ML-r2SCAN predicts that BaMg2N2 [I4/mcm] has a frequency of the strongest IR mode of 429 cm^-1.

ML-r2SCAN predicts that BaSc2Se4 [P2_1/c] has a frequency of the strongest IR mode of 205 cm^-1.

ML-r2SCAN predicts that Hg6Si2O7 [Cm] has a frequency of the strongest IR mode of 868 cm^-1.

ML-r²SCAN+U and HSE06 predicts that Ca2Be2AlCu3O8 [R-3m] has a frequency of the strongest IR mode of 749 cm^-1.

ML-r²SCAN+U and HSE06 predicts that NiMnCr2S6 [R3] has a frequency of the strongest IR mode of 330 cm^-1.

ML-r²SCAN and HSE06 gives SrCu2O3 [Cmmm] a frequency of the strongest IR mode of 520 cm^-1.

ML-r2SCAN gives Tb3CuSnSe7 [P63] a frequency of the strongest IR mode of 158 cm^-1.

ML-r2SCAN predicts that Mg3ZrO5 [P-1] has a frequency of the strongest IR mode of 352 cm^-1.